Estimates for ideal, clean interfaces

| compound | method | remark | work of separation [J/m²] |
|---|---|---|---|
| Pa-3 PdAs2(110)/P21/m TaSe3(001) | surrogate r2SCAN+rVV10 | - | 0.67 |
| orthorhombic perovskite-type CaTiO3(001) with a Co(0001) overlayer | surrogate r2SCAN+rVV10 | this method failed a lab check: a work of adhesion's change between two substrates | 1.22 |
| Fd-3m YRh2(111)/I4/mcm Hf2Ge(112) | surrogate r2SCAN+rVV10 | - | 4.65 |
| Pnma Ir2Si(001)/Fdd2 Au2O3(010) | surrogate r2SCAN+rVV10 | this method failed a lab check: work of separation | 3.17 |
| P6/mmm ThIr5(11-21)/P6/mmm LaZn5(11-21) | surrogate r2SCAN+rVV10 | - | 4.28 |
| Fd-3m YRh2(100)/Pm-3m ZrRu(100) | surrogate r2SCAN+rVV10 | - | 4.42 |
| I-42d CuAlS2(110)/Pm-3m Sr3BiN(110) | surrogate r2SCAN+rVV10 | - | 1.07 |
| Pnma IrSi(010)/I41/a SrMoO4(101) | surrogate r2SCAN+rVV10 | this method failed a lab check: work of separation | 0.9 |
| I4/mcm Ta2Ni(110) on Pm-3m YPd3(110) | surrogate r2SCAN+rVV10 | - | 4.71 |
| Im-3m Na(110)/F-43m TiCoSb(110) | surrogate r2SCAN+rVV10 | this method failed a lab check: work of separation | 1.32 |
| P-3m1 Ag2F(01-11)/P63/mmc MoSe2(0001) | surrogate r2SCAN+rVV10 | this method failed a lab check: work of separation | 0.72 |
| P63/m Nb3S4(10-10) on Fm-3m SrTe(100) | surrogate r2SCAN+rVV10 | this method failed a lab check: work of separation | 0.95 |